According to ML-r2SCAN meta-GGA, non-crystalline Hf16.4Al9.8Ge8.7O65 (remark: a learned potential made the glass) has a dielectric constant κ (static) of 13.1.
At the ML-r2SCAN meta-GGA level, Bi3SbTe6 (P2_1/m, monoclinic) (temperature: 300) shows a r2SCAN-BTE orientationally averaged lattice thermal conductivity at room temperature in the isotopically pure limit of 0.53 W/mK.
At the ML-r²SCAN+rVV10 level, C8H7CuF3N4O4S (Cc, monoclinic) shows a bulk elastic modulus of 19.9 GPa.
According to ML-r²SCAN+rVV10 with HSE06 band edges, Ce(001) on LaInO3(100) has an n-type Schottky barrier height of 0.51 eV.
At the ML-HSE06 with spin–orbit coupling level, the junction between InGaAs (In content 81.25%) and InAlP (In content 93.75%) grown on InP(001) (remark: this method failed a lab check) shows a valence band lineup (In0.8125Ga0.1875As measured from In0.9375Al0.0625P) of 0.55 eV.
At the ML-optB86b-vdW level, CCe2 (R-3m, rhombohedral) shows a heat of formation of -0.17 eV atom⁻¹.
According to ML-HSE06 with spin–orbit coupling, the junction between GaAsSb (Sb content 12.5%) and GaAsP (P content 75%) grown on GaAs(001) (remark: this method failed a lab check) has a valence band lineup (GaAs0.875Sb0.125 measured from GaAs0.25P0.75) of 0.41 eV.
At the ML-r²SCAN+rVV10 level, non-crystalline La25.1Si12.4O62.5 (remark: a learned potential made the glass) shows a Young's modulus of 78 GPa.
At the ML-r2SCAN meta-GGA level, the PtSn/InP(001) interface shows an interfacial energy per unit area (γ_int) of 0.79 J/m2.
At the ML-r²SCAN+rVV10 level, non-crystalline germanium-silicon-selenium (5 at.% Ge, 7 at.% Si and 88 at.% Se) (remark: a learned potential made the glass) shows a Young's modulus of 11.8 GPa.
According to ML-r2SCAN meta-GGA, amorphous Si52Ag26B16Al6 oxide (remark: a learned potential made the glass) has a dielectric constant κ (static) of 6.11.
According to ML-HSE06 hybrid DFT, interstitial Te (Te_{i}) in CdTe2Zn (P-4m2, tetragonal) (remark: further charges may be stable) has a (+/0) CTL above the VBM of 0.26 eV.